Calculated results with some random noise added

Calculations on Ru on interstitial sites, q = +1 in La2O3 in P-3m1 (hexagonal, unpaired electrons: 1) with approximate r2SCAN yield a long-range migration barrier (within the (0 0 1) plane) of 1.32 eV.
With approximate r2SCAN, we obtain for Sb interstitial in charge state +1 in Sc2O3 in Ia-3 (bixbyite) an energy barrier for diffusion (excluding formation) (in all three dimensions) of 2.5 eV.
With approximate r2SCAN, we obtain for Co on Pt moving with a neighbouring V_Pt in fcc Pt (remark: In r2SCAN the guest polarises the host, so that the supercell has 24 Bohr magnetons at the lowest form, and 20 at the saddle; The program warned of saddle_point at the lowest form or on the highest hop, so an electronic state may not be the lowest) a migration barrier (in all three dimensions) of 1.13 eV.
With approximate r2SCAN, we obtain for Zn on the Ti site paired with a Ti vacancy in rock-salt TiC (remark: The search reached its limit of time before it had tried every likely hop, so a lower path is likelier than usual; The C atoms round a vacancy of Ti can bond to each other in many ways, of which a search meets only some) a kinetic barrier to long-range diffusion (in all three dimensions) of 5.68 eV.
Calculations on the Ti_Sn–V_Sn complex [-4] in SnO2 (rutile) with approximate r2SCAN yield a migration barrier (along [0 0 1]) of 3.26 eV.
Calculations on interstitial Cr with charge +1 in ZnTe in F-43m (zinc-blende, unpaired electrons: 5) with approximate r2SCAN yield a kinetic barrier to long-range diffusion (in all three dimensions) of 0.22 eV.
Calculations on Ti migration by the interstitial mechanism in Ga2O3 in C2/m (β-phase, charge +4) with approximate r2SCAN yield a migration energy (along [0 0 1]) of 0.43 eV.
With approximate r2SCAN, we obtain for diffusing Br interstitials with charge +1 in SiGe in F-43m (ordered zinc-blende) (remark: At the highest saddle the closed shell isn't the lowest electronic state) a diffusion barrier (in all three dimensions) of 1.93 eV.